Surrogate-model predictions for known or invented materials (not simulated directly)

Task: estimate the ML-r2SCAN result for Hf₆Mn₄Co₅Pd₅ (Cm, monoclinic).
Answer: reflectance (633 nm) 54 %

Task: estimate the ML-r2SCAN result for Mg₆Bi₂C (Fm-3m, cubic).
Answer: reflectance (633 nm) 52 %

Task: estimate the ML-r2SCAN result for Al₆Zn₆Co₂Si₃Rh₁₂ (P4/mmm, tetragonal).
Answer: reflectance (633 nm) 53 %

Task: estimate the ML-r2SCAN result for Ag9ZnBi2 (P4/mmm).
Answer: reflectance (633 nm) 75 %